Surrogate-model predictions

Within ML-estimated r2SCAN+rVV10, the cubic HfN(100)/tetragonal TiSb2(110) interface is found to have a work of separation W_sep of 1.63 J/m2.

P3121 B2O3(01-11) on F-43m ZnTe(110) was studied in ML-estimated r2SCAN+rVV10, where its work of separation W_sep equals 0.21 J/m2.

the rock-salt NbN(100)/monoclinic Nb2Se(001) interface was studied in ML-estimated r2SCAN+rVV10, where its work of separation W_sep equals 1.31 J/m2.

Within ML-estimated r2SCAN+rVV10, the hexagonal PtSn(10-10)/tetragonal W2B(211) interface is found to have a work of separation W_sep of 2.66 J/m2.

the tetragonal NbP(001)/orthorhombic PtSi(011) interface was studied in ML-estimated r2SCAN+rVV10, where its work of separation W_sep equals 3.57 J/m2.

the hexagonal TaB2(10-11)/orthorhombic Cu2SnTe3(010) interface was studied in ML-estimated r2SCAN+rVV10, where its work of separation W_sep equals 1.3 J/m2.

the tetragonal BiOF(001)/trigonal Tm2O2S(0001) interface was studied in ML-estimated r2SCAN+rVV10, where its work of separation W_sep equals 0.9 J/m2.

the cubic PbTiO3(110)/PuBr3-type DyCl3(001) interface was studied in ML-estimated r2SCAN+rVV10, where its work of separation W_sep equals 0.48 J/m2.

Within ML-estimated r2SCAN+rVV10, the hexagonal Zn(10-10)/L12 NbRh3(100) interface is found to have a work of separation W_sep of 3.89 J/m2.

the Ce(001)–BaSO4(100) interface was studied in ML-estimated r2SCAN+rVV10 (remark: this method failed a lab check: a work of adhesion's change between two substrates), where its work of separation W_sep equals 0.89 J/m2.

the CdI2-type PdTe2(0001)/orthorhombic SrGd2O4(100) interface was studied in ML-estimated r2SCAN+rVV10 (remark: this method failed a lab check: work of separation), where its work of separation W_sep equals 0.47 J/m2.

Within ML-estimated r2SCAN+rVV10, the rutile-type IrO2(110)/cubic NdSe(100) interface is found to have a work of separation W_sep of 3.1 J/m2.

the Td-TaIrTe4(001)/cubic Co2MnGa(110) interface was studied in ML-estimated r2SCAN+rVV10, where its work of separation W_sep equals 1.16 J/m2.

the cubic SrO(100)/orthorhombic Ta3I7(001) interface was studied in ML-estimated r2SCAN+rVV10, where its work of separation W_sep equals 0.25 J/m2.

the Mo(110)–Ti-terminated Ti2GaC(0001) interface was studied in ML-estimated r2SCAN+rVV10 (remark: this method has passed no lab check, and failed one on pairs that react), where its work of separation W_sep equals 5 J/m2.

the tetragonal AgAlSe2(101)/rhombohedral NaHoS2(0001) interface was studied in ML-estimated r2SCAN+rVV10, where its work of separation W_sep equals 0.55 J/m2.

Within ML-estimated r2SCAN+rVV10, the hexagonal Pt2Si3(0001)/hexagonal Ti2AlC(0001) interface is found to have a work of separation W_sep of 4.3 J/m2.

Within ML-estimated r2SCAN+rVV10, the hexagonal PbI2(0001)/InSe(0001) (P6_3/mmc) interface is found to have a work of separation W_sep of 0.17 J/m2.

Within ML-estimated r2SCAN+rVV10, the hexagonal HfB2(11-20)/B2 PrHg(110) interface is found to have a work of separation W_sep of 2.63 J/m2.

the tetragonal Ni2B(101)/monoclinic PrCuS2(001) interface was studied in ML-estimated r2SCAN+rVV10 (remark: this method failed a lab check: work of separation), where its work of separation W_sep equals 1.8 J/m2.

Within ML-estimated r2SCAN+rVV10, the orthorhombic Zr3AlN(001)/cubic Rb2Se(110) interface (remark: this method failed a lab check: work of separation) is found to have a work of separation W_sep of 1.03 J/m2.

Within ML-estimated r2SCAN+rVV10, the cubic TaIr3(100)/tetragonal InGaP2(112) [zincblende (110)] interface (remark: this method failed a lab check: work of separation) is found to have a work of separation W_sep of 3.73 J/m2.

the rhombohedral KSmS2(0001)/trigonal Ge2As2Te5(0001) interface was studied in ML-estimated r2SCAN+rVV10, where its work of separation W_sep equals 0.29 J/m2.

Within ML-estimated r2SCAN+rVV10, Im-3m Fe(110) on Pm-3m RuAl(100) is found to have a work of separation W_sep of 4.81 J/m2.

the tetragonal TiH2(112)/cubic ZrN(100) interface was studied in ML-estimated r2SCAN+rVV10, where its work of separation W_sep equals 1.84 J/m2.

RuAl(110) on TaB(101) (CrB structure) was studied in ML-estimated r2SCAN+rVV10 (remark: this method has passed no lab check, and failed one on pairs that react), where its work of separation W_sep equals 4.1 J/m2.

the hexagonal ScTe(10-13)/cubic NiAl(111) interface was studied in ML-estimated r2SCAN+rVV10, where its work of separation W_sep equals 2.74 J/m2.

Within ML-estimated r2SCAN+rVV10, P63/mmc AlTi4N3(0001) on P-3m1 Li2CeN2(0001) (remark: this method failed a lab check: work of separation) is found to have a work of separation W_sep of 0.96 J/m2.

Within ML-estimated r2SCAN+rVV10, the hexagonal Ti2AlC(0001)/scheelite-type CaZnF4(101) interface (remark: this method failed a lab check: work of separation) is found to have a work of separation W_sep of 2.88 J/m2.

the orthorhombic AlInN2(100) [wurtzite (11-20)]/trigonal ThCu2P2(10-11) interface was studied in ML-estimated r2SCAN+rVV10, where its work of separation W_sep equals 1.68 J/m2.

the cubic ScPt(110)/hexagonal Hf(0001) interface was studied in ML-estimated r2SCAN+rVV10, where its work of separation W_sep equals 3.38 J/m2.

Within ML-estimated r2SCAN+rVV10, the tetragonal TiGa3(101)/orthorhombic PbBr2(101) interface (remark: this method failed a lab check: work of separation) is found to have a work of separation W_sep of 0.75 J/m2.